Throughout this document, values are a machine-learned model's estimates of what the named functional would produce, not calculations or measurements. Some random noise has been added.

The ML-DFT-HSE06 result for the Eb (neutral defects, energy released on pairing) of a pair made of a substitutional Ga impurity at the Si site and the F interstitial in zircon (ZrSiO4) is about 1.3 eV.
The relaxed separation work that ML-r2SCAN+rVV10 assigns to the Pt(001)-on-tetragonal zirconia-structured ZrO2(001) interface carrying 4.6e14 F atoms per square centimetre (remark: this method failed a lab check: a work of adhesion's change between two substrates) is about 1.8 J m-2.
We consider CaO(110) coated with Cd(0001), with Cl impurities at 1.4e15 cm⁻² at the boundary (remark: not checked against measurements), for which the ML-DFT-r2SCAN work of adhesion (energy per area to part the interface into relaxed surfaces, leaving the impurity where the energy is lower) is 0.2 J m-2.
For Sb(0001) on Sr-terminated SrMoO3(001) with B at a dose of 1.1e15 cm^-2 where the two meet (remark: not checked against measurements), we find the ML-DFT-r2SCAN interfacial work of separation (both surfaces relaxed, impurity retained by the one that binds it more strongly) to be about 0.40 J m-2.
This section concerns Ta(110) bonded to N-terminated Ta2N(-12-11) with Zr at 1/2 monolayer coverage in between (remark: this method has passed no lab check, and failed one on pairs that react), whose relaxed interfacial work of separation in ML-r2SCAN+rVV10 is 3.1 J m-2.
The E_bind (neutral defects, energy released on pairing) obtained with ML-DFT-HSE06 for the palladium-rhenium pair (PdSi–ReSi) in silicon (Si) is 0.3 eV.
The ML-DFT-r2SCAN prediction for the bulk-to-interface segregation energy of Zn at a site normally held by Si at an interface site in the a-Ta0.8B0.2O2.3/Si3Ge(001) stack (remark: an idealized interface; a learned potential made the glass) is about 0.0 eV.
For Ge (germanium) containing the Zr_i defect attached to a cluster of two Se substituted next to a vacancy, the neutral-interstitial binding energy expected from ML-DFT-HSE06 is 2.5 eV.
Within the ML-DFT-r2SCAN approximation, the film-substrate work of separation (including relaxation, with the impurity remaining on the surface where it is more stable) for the Ni(001)/polar orthorhombic hafnia-structured ZrO2(100) interface with H at an areal density of 11.7 nm^-2 (remark: not checked against measurements) takes the value about 0.61 J m-2.
In ML-DFT-HSE06, the complex binding energy (energy released on pairing) for neutral defects associated with interstitial H next to interstitial Nb in zinc-blende SiGe (F-43m, an ordered alloy) is 1.3 eV.
With the ML-r2SCAN+rVV10 functional, the interfacial work of separation (both surfaces relaxed, impurity retained by the one that binds it more strongly) for Mo(110) on quartz-structured SiO2(0001) with N at 0.91 monolayer coverage where the two meet (remark: this method failed a lab check: a work of adhesion's change between two substrates) works out to 0.30 J m-2.
Entry for Zn at a site normally held by Si at an interface site in the a-Zr0.7La0.3O1.85/Si(001) stack (remark: an idealized interface; a learned potential made the glass): ML-DFT-r2SCAN segregation energy = 0.0 eV.
In ML-DFT-r2SCAN, the dopant segregation energy (best interface site relative to the semiconductor interior, negative if the interface is preferred) associated with the ScNiSi/Si(001) heterointerface hosting a substitutional Sn atom (remark: an idealized interface) is -0.5 eV.
The short answer is that the ML-DFT-HSE06 pair binding energy (energy of the isolated neutral defects minus that of the neutral pair) for 1L-WSe2 containing one Ni atom adsorbed on the sheet and one Pt atom adsorbed on the sheet as nearest neighbours is 2.0 eV.
In the ML-DFT-HSE06 description of a substitutional Cd impurity at the Ge site next to a substitutional W impurity at the Ge site in zinc-blende GeSi (an ordered alloy), the binding energy (positive if they attract) (between neutral defects) is 0.4 eV.
